Surrogate-model predictions for materials that may not exist (not first-principles results):

amorphous Tm0.8Si0.2O0.97N0.42 on 4H-SiC by ML-r²SCAN with hybrid band edges (remark: a learned potential made the glass; this method failed a lab check; 4f levels left out) -> conduction band offset (insulator relative to the semiconductor) 0.37 eV
ZrO1.45N0.36/4H-SiC interface by ML-r²SCAN with hybrid band edges (remark: a learned potential made the glass; this method failed a lab check) -> conduction band offset (insulator relative to the semiconductor) -0.19 eV
amorphous Nb0.7Ge0.3O2.35 on GaN by ML-r²SCAN with hybrid band edges (remark: a learned potential made the glass; this method failed a lab check) -> conduction band offset (insulator relative to the semiconductor) 1.00 eV
Be0.7Si0.3O1.3/4H-SiC interface by ML-r²SCAN with hybrid band edges (remark: a learned potential made the glass; this method failed a lab check) -> conduction band offset (insulator relative to the semiconductor) 2.29 eV
Si0.9B0.1O1.95/4H-SiC interface by ML-r²SCAN with hybrid band edges (remark: a learned potential made the glass; this method failed a lab check) -> conduction band offset (insulator relative to the semiconductor) 3.19 eV
amorphous Ti0.6Nd0.4O1.8 on AlGaAs2 by ML-r²SCAN with hybrid band edges (remark: a learned potential made the glass; this method failed a lab check; 4f levels left out) -> conduction band offset (insulator relative to the semiconductor) 0.51 eV
P2O5/GaN interface by ML-r²SCAN with hybrid band edges (remark: a learned potential made the glass; this method failed a lab check) -> conduction band offset (insulator relative to the semiconductor) 4.82 eV
BeO0.61N0.26/4H-SiC interface by ML-r²SCAN with hybrid band edges (remark: a learned potential made the glass; this method failed a lab check) -> conduction band offset (insulator relative to the semiconductor) 1.76 eV
In0.8Ti0.2O1.6/GaN interface by ML-r²SCAN with hybrid band edges (remark: a learned potential made the glass; this method failed a lab check) -> conduction band offset (insulator relative to the semiconductor) -1.02 eV
Cd0.8Si0.2O1.2/GaN interface by ML-r²SCAN with hybrid band edges (remark: a learned potential made the glass; this method failed a lab check) -> conduction band offset (insulator relative to the semiconductor) -1.11 eV
SrO/SiGe3 interface by ML-r²SCAN with hybrid band edges (remark: a learned potential made the glass; this method failed a lab check) -> conduction band offset (insulator relative to the semiconductor) 1.33 eV
amorphous La0.8Nb0.2O1.7 on Si by ML-r²SCAN with hybrid band edges (remark: a learned potential made the glass; this method failed a lab check) -> conduction band offset (insulator relative to the semiconductor) 1.67 eV
BaMgO2/4H-SiC interface by ML-r²SCAN with hybrid band edges (remark: a learned potential made the glass; this method failed a lab check) -> conduction band offset (insulator relative to the semiconductor) -0.02 eV
Si0.6Zr0.4O2/InGaAs2 interface by ML-r²SCAN with hybrid band edges (remark: a learned potential made the glass; this method failed a lab check) -> conduction band offset (insulator relative to the semiconductor) 3.59 eV
AlO0.33N0.78/GaN interface by ML-r²SCAN with hybrid band edges (remark: a learned potential made the glass; this method failed a lab check) -> conduction band offset (insulator relative to the semiconductor) 1.36 eV
amorphous In0.8Hf0.2O1.6 on GaN by ML-r²SCAN with hybrid band edges (remark: a learned potential made the glass; this method failed a lab check) -> conduction band offset (insulator relative to the semiconductor) -1.07 eV
NbTaO5/single-layer WSe2 interface by ML-r²SCAN with hybrid band edges (remark: a learned potential made the glass; this method failed a lab check) -> conduction band offset (insulator relative to the semiconductor) -0.25 eV
Si0.6Hf0.4O1.71N0.19/GaN interface by ML-r²SCAN with hybrid band edges (remark: a learned potential made the glass; this method failed a lab check) -> conduction band offset (insulator relative to the semiconductor) 2.93 eV
SrO/single-layer MoS2 interface by ML-r²SCAN with hybrid band edges (remark: a learned potential made the glass; this method failed a lab check) -> conduction band offset (insulator relative to the semiconductor) 2.73 eV
Zr0.7Sc0.3O1.45N0.36/GaN interface by ML-r²SCAN with hybrid band edges (remark: a learned potential made the glass; this method failed a lab check) -> conduction band offset (insulator relative to the semiconductor) 0.97 eV
Tm0.8Pr0.2O1.5/InAlAs2 interface by ML-r²SCAN with hybrid band edges (remark: a learned potential made the glass; this method failed a lab check; 4f levels left out) -> conduction band offset (insulator relative to the semiconductor) 1.69 eV
Hf2Ta2O9/single-layer WS2 interface by ML-r²SCAN with hybrid band edges (remark: a learned potential made the glass; this method failed a lab check) -> conduction band offset (insulator relative to the semiconductor) 1.15 eV
TiO2/Si3Ge interface by ML-r²SCAN with hybrid band edges (remark: a learned potential made the glass; this method failed a lab check) -> conduction band offset (insulator relative to the semiconductor) 0.26 eV
amorphous Sr0.7Hf0.3O1.3 on GaN by ML-r²SCAN with hybrid band edges (remark: a learned potential made the glass; this method failed a lab check) -> conduction band offset (insulator relative to the semiconductor) 1.57 eV